Estimates, from a fitted model

Table. ML-estimated hardness [HV].
Lu₀.₈₁Er₀.₁₉VO₄ = 744
Pt₅S = 228
Sn₆Cr₂₃ = 663
AlSb2P3O10 = 623
CoFeCrMg [#225] = 378
Zr₁.₃Ni₂Sn₁.₇ = 766
RbGeO₂ = 350
EuAg₂GeSe₄ [#31] = 154
PF3 = 104
YbAu₄.₃Al₈Gd₀.₇ = 601
C0.98Ta0.05Ti0.95 = 3079
SnSi2Ti2.99Zr0.01 = 977
Cs₁.₂₃Li₀.₇₇RbYF₆ = 163
Rb₂O₂₉ = 133
Ni₀.₃₉₂Ge₀.₀₀₈Fe₀.₄Cr₀.₂ = 200
Rh₁₀Hf₇ = 658
MnO₆ = 159
Co1.88Pd0.12Si = 1021
Mn₂.₉₈Pt₀.₀₂Si = 903
Hf₄Cu₃BaO₁₂ = 1150
Rb0.88Cs1.12PdC2 = 225
Pb₃S₂Cl₂ = 49.9
Li2Yb3Mo3O11 = 955
HfC₀.₉₁₁₈N₀.₀₅₈₂ = 2932